# Neural-network predictions for known or invented materials (not simulated directly)

[ML-r²SCAN+rVV10] melt-quenched amorphous Ge0.07Se0.48S0.45 (remark: a learned potential made the glass): density = 3.24 g/cm³
[ML-r²SCAN+rVV10] melt-quenched amorphous Sb0.6Te0.12S0.28 (remark: a learned potential made the glass): density = 5.28 g/cm³
[ML-r²SCAN+rVV10] amorphous W40Zn40Ir20 oxide (remark: a learned potential made the glass): density = 6.46 g/cm³
[ML-r²SCAN+rVV10] melt-quenched amorphous hafnium zirconium yttrium oxynitride (Zr/(Hf+Zr+Y) = 0.18, Y/(Hf+Zr+Y) = 0.13, N/(N+O) = 0.32) (remark: a learned potential made the glass): density = 8.48 g/cm³
[ML-r²SCAN+rVV10] melt-quenched amorphous Ta0.52Zr0.27Al0.12B0.09O2.16 (remark: a learned potential made the glass): density = 6.36 g/cm³
[ML-r²SCAN+rVV10] melt-quenched amorphous Si0.77Hf0.23O2 (remark: a learned potential made the glass): density = 3.58 g/cm³
[ML-r2SCAN meta-GGA] melt-quenched amorphous Y0.16Cr0.1P0.66Te0.08 (remark: a learned potential made the glass): density = 4.23 g/cm³
[ML-r²SCAN+rVV10] melt-quenched amorphous Si0.3Zn0.27Sn0.25Ga0.18O1.64 (remark: a learned potential made the glass): density = 4.71 g/cm³